Machine-learning estimates, not calculations

According to estimated HSE06, a complex of cadmium at a hafnium site and scandium substituting for hafnium in HfO2 in Pca21 has a defect-pair binding energy for Cd_Hf(0) + Sc_Hf(-1) → Cd_Hf–Sc_Hf(-1) of 0.5 eV.
At the ML-HSE06 level, Cl on As's site next to Se on As's site in zinc-blende GaAs shows a binding energy associated with Cl_As(0) + Se_As(+1) → Cl_As–Se_As(+1) of 0.31 eV.
At the ML-predicted HSE06 level, the Si_Ga substitutional defect and La at a site normally held by Ga side by side in β-Ga2O3 (remark: shallow levels aren't counted) shows a transition level above valence band (+2/+1) of 0.33 eV.
At the estimated r2SCAN level, Al_Si bound to a nearest-neighbour Si vacancy in CoSi2 (fluorite-type) shows a migration barrier of 2.02 eV.
At the estimated r2SCAN level, the F_As–V_As complex with charge +3 in InGaAs2 (ordered zinc-blende) shows a long-range migration barrier of 2.17 eV.
According to ML-predicted HSE06, one Ba atom in place of a host Be atom as a nearest neighbour of a single B atom replacing Be in wurtzite BeO (remark: shallow levels aren't counted) has a +1/-1 thermodynamic level below the CBM of 2.41 eV.
At the ML-predicted HSE06 level, Se_int with charge +2 in θ-Al2O3 shows an activation energy for migration of 0.61 eV.
According to ML-estimated HSE06, the nearest-neighbour pair of P occupying one C site and interstitial Ni in diamond (C) (remark: shallow levels aren't counted) has a transition level below conduction band (+1/0) of 2.44 eV.
At the ML-estimated HSE06 level, the Ta_Ca substitutional defect next to Si substituting for Ca in fluorite CaF2 (remark: shallow levels aren't counted) shows a thermodynamic +5/+4 level above the valence band of 3.83 eV.
At the ML-estimated HSE06 level, Pt_int(+2) in AlN (wurtzite) shows an energy barrier for diffusion (excluding formation) of 1.85 eV.
According to ML-predicted HSE06, a nearest-neighbor pair of a C_S substitution and C at a S site in zinc-blende ZnS (remark: shallow levels aren't counted) has a -2/-3 level relative to the VBM of 2.43 eV.
At the ML-estimated r2SCAN level, interstitial iron diffusion in ZnSe in F-43m (zinc-blende, charge +2) shows a migration enthalpy of 0.6 eV.
At the surrogate HSE06 level, a complex of F substituting for P and a S_P substitution in zinc-blende InP shows a charge-neutral pair binding energy of 0.5 eV.
According to ML-estimated HSE06, the Ta_Zr-Zr_i complex in HfZrO4 in Pc (an ordered alloy) (remark: shallow levels aren't counted) has a transition level for +1/0 relative to the VBM of 4.41 eV.
According to ML-estimated r2SCAN, Fe migration by the vacancy mechanism in ZrO2 in P42/nmc (tetragonal, on Zr's site, paired with a vacancy of Zr, charge 0) has a migration barrier of 3.19 eV.
At the ML-r2SCAN level, interstitial Ar [+2] in GeO2 (rutile) shows a diffusion barrier of 0.71 eV.
According to surrogate HSE06, the Sn_Si-V_O complex in HfSiO4 in I41/amd (remark: shallow levels aren't counted) has a position of the 0/-2 level above the VBM of 5.71 eV.
At the ML-predicted HSE06 level, a single Li interstitial immediately neighbouring the F_i defect in 4H-SiC in P63mc (remark: shallow levels aren't counted) shows a charge transition level (+2/0) below the conduction band minimum of 2.58 eV.
According to ML-estimated HSE06, the Zr_Ce-Cr_i pair in ceria (CeO2) has a fixed-charge binding energy (q = +4) of 0.74 eV.
At the surrogate HSE06 level, the +3 state of the interstitial In atom in β-Si3N4 shows a long-range migration barrier of 0.21 eV.
At the ML-HSE06 level, Li at an interstitial site paired with the N_As substitutional defect at nearest-neighbour distance in zinc-blende AlAs shows a binding energy (positive if they attract) (N_As(0) + Li_i(+1) + 2 e⁻ → N_As–Li_i(-1)) of 0.24 eV.
According to ML-estimated HSE06, the V_N-Fe_i complex in sinoite (Si2N2O) has a defect-pair binding energy for v_N(-1) + Fe_i(0) → v_N–Fe_i(-1) of 2.19 eV.
According to estimated HSE06, Cd on the In sublattice as a nearest neighbour of one Ge atom in place of a host Zn atom in crystalline InGaZnO4, with Ga and Zn ordered in rows has a E_B (neutral) of 3.07 eV.
At the ML-estimated HSE06 level, phosphorus on the silicon site paired with a sodium atom at an interstitial site in α-quartz SiO2 in P3221 shows a neutral complex dissociation energy of 3.72 eV.
At the ML-predicted HSE06 level, the first-neighbour pair formed by Sr substituting for W and a single Ga atom replacing W in 2H-WSe2 in P63/mmc shows a E_B (neutral) of 1.35 eV.
According to estimated r2SCAN, the +2 state of W(i) in rutile SnO2 has a migration enthalpy of 1.5 eV.
At the ML-HSE06 level, a Fe_Ga substitution paired with Hf in place of one Ga atom in hexagonal GaN (remark: shallow levels aren't counted) shows a transition level above valence band (+1/0) of 2.14 eV.
At the ML-HSE06 level, the Sn_Ge-F_i complex in Ge-I (remark: shallow levels aren't counted) shows a transition level above valence band (+1/-1) of 0.12 eV.
At the surrogate HSE06 level, the 1NN complex of the B-on-Ge substitution with Se occupying one Ge site in zinc-blende SiGe in F-43m (an ordered alloy) (remark: shallow levels aren't counted) shows a transition level above valence band (+1/0) of 0.89 eV.
At the ML-HSE06 level, a complex of a Cl atom at an interstitial site and interstitial Cu in cubic Y2O3 in Ia-3 shows a fixed-charge binding energy for Cl_i(+1) + Cu_i(+2) → Cl_i–Cu_i(+3) of -0.19 eV.
According to estimated HSE06, the O_Sb-O_Sb pair in zinc-blende GaSb has a charge-conserving binding energy for O_Sb(-1) + O_Sb(-1) → O_Sb–O_Sb(-2) of 0.39 eV.
At the ML-predicted HSE06 level, a B_Si substitution next to sulfur on the silicon site in Si-I shows a pair binding energy for a Fermi level at mid-gap of 0.77 eV.